Surrogate-model predictions for possibly hypothetical materials (not calculations):

formula	space group	case	method	remark	transition level above valence band (0/-1) [eV]
Na3SbO3	I-43m	F on O's site	ML-HSE06	further charges may be stable	2.90
hexagonal Rb2ZnSiH6	P63mc, No. 186	hydrogen vacancy (V_H)	ML-DD-RSH-CAM	further charges may be stable	4.50
triclinic ordered In0.5Al0.5N	P1, No. 1	nitrogen-on-indium antisite (N_In)	ML-r2SCAN with HSE06 band edges	further charges may be stable	2.11
tetragonal Li2GdScF8	I-4, No. 82	fluorine vacancy (V_F)	ML-r2SCAN with HSE06 band edges	further charges may be stable	8.27